Calculated results with some random noise added

Calculations on Ga on Si's site next to Mg on Si's site in 4H-SiC [P63mc] with approximate DFT-HSE06 yield a complex binding energy (positive if bound) for neutral defects of 0.87 eV.
Calculations on Cr diffusing interstitially in GaAs (gallium arsenide) (+1 charge state, unpaired electrons: 5) with approximate DFT-HSE06 yield a 3D migration barrier of 0.6 eV.
Calculations on N diffusing interstitially in bulk 2H-tungsten diselenide (neutral, unpaired electrons: 1) with approximate DFT-r2SCAN yield an energy barrier for migration within the (0 0 1) plane of 2.2 eV.
With approximate DFT-r2SCAN, we obtain for Ti diffusing interstitially in polar orthorhombic hafnia (+4 charge state) an E_m along [0 0 1] of 2.73 eV.
With approximate DFT-HSE06, we obtain for a Cl-on-O substitution adjacent to a Mg-on-Al substitution in alpha-aluminum oxide (remark: Cl_O–Mg_Al(-2) has rearranged away from the named sites; the host may rearrange around Cl_O–Mg_Al(-2); at or just beyond a band edge in HSE06) a (0/2-) level relative to the valence band maximum of 7.87 eV.
With approximate DFT-r2SCAN, we obtain for Ar diffusing interstitially in GaN (gallium nitride) (neutral) an energy barrier for migration within the (0 0 1) plane of 1.3 eV.
Calculations on a C-on-O substitution adjacent to a C-on-O substitution in HfZrO4 (HZO) [#7] (chemically ordered alloy) with approximate DFT-HSE06 (remark: the host may rearrange around C_O–C_O(+8); C_O–C_O(+8) may not be converged; the host may rearrange around C_O–C_O(+6); C_O–C_O(+6) may not be converged; a level of C_O–C_O may be missing) yield a (8+/6+) level's depth below the conduction band minimum of 4.15 eV.
Calculations on a Ti-on-Si substitution adjacent to a vacant N site in beta-silicon nitride [#176] with approximate DFT-HSE06 yield a complex binding energy (positive if bound) for (Ti_Si–Va_N)^{-} from Ti_Si^{0} + Va_N^{-} of 1.81 eV.
With approximate DFT-HSE06, we obtain for Be at a substitutional site adjacent to Mg at a substitutional site in cubic diamond (carbon) a complex binding energy (positive if bound) for (Be_C–Mg_C)^{-} from Be_C^{-} + Mg_C^{0} of 5.51 eV.
Calculations on P at a substitutional site adjacent to P at a substitutional site in Ge (germanium) with approximate DFT-HSE06 yield a complex binding energy (positive if bound) for (P_Ge–P_Ge)^{+} from P_Ge^{+} + P_Ge^{+} + e⁻ of -0.47 eV.
Calculations on Mo migration by the interstitial mechanism in BAs [F-43m] (zinc-blende, charge +1, unpaired electrons: 1) with approximate DFT-r2SCAN (remark: If the spin changes on the way, to 3 unpaired electrons, the barrier in r2SCAN could be as low as 3.10 eV; If the spin changes on the way, to 3 unpaired electrons, the barrier in HSE06 could be as low as 3.05 eV) yield a 3D migration barrier of 2.97 eV.
With approximate DFT-HSE06, we obtain for F on S's site next to W on Mo's site in 2H-MoS2 [P63/mmc] a complex binding energy (positive if bound) for (F_S–W_Mo)^{0} from F_S^{0} + W_Mo^{0} of 0.36 eV.
Calculations on a vacant Zn site adjacent to H in an interstitial position in ZnO (zinc oxide) with approximate DFT-HSE06 yield a complex binding energy (positive if bound) for Fermi level in the middle of the gap of 2.56 eV.
Calculations on As on Ge's site next to interstitial H in rutile GeO2 [P42/mnm] with approximate DFT-HSE06 yield a complex binding energy (positive if bound) for (As_Ge–H_i)^{0} from As_Ge^{-} + H_i^{+} of 1.4 eV.
With approximate DFT-HSE06, we obtain for a Li-on-Al substitution adjacent to a Mg-on-Al substitution in AlN (aluminum nitride) a complex binding energy (positive if bound) for Fermi level at the valence band maximum of 0.33 eV.
With approximate DFT-HSE06, we obtain for F in an interstitial position adjacent to F in an interstitial position in m-zirconium dioxide (remark: F_i can rearrange into a lower defect) a complex binding energy (positive if bound) for (F_i–F_i)^{2-} from F_i^{-} + F_i^{-} of -0.15 eV.